Rough figures, taken from calculations and perturbed at random

{"formula": "monoclinic HfO2", "case": "H_i-O_i pair", "xc": "approximate HSE06", "fixed-charge binding energy (q = -3) [eV]": -0.18}